Values estimated by a neural network for real and hypothetical materials

formula & space group & case & method & result \\
\hline
Cd$_3$ZrTi$_2$N$_6$ & P312, trigonal & - & ML-r2SCAN & electron effective mass m* 0.7 m_0 \\
La3Si2O8F & Pnma & (010) surface, from the bulk band edges & ML-r2SCAN & E$_{vac}$ − E$_{VBM}$ 6.2 eV \\
Ru5Co & P4/mmm & (102) surface & ML-r2SCAN & work function 4.8 eV \\
W$_7$Si$_5$ & Cmmm, orthorhombic & (2 0 1) face & ML-r2SCAN & work function 4.7 eV \\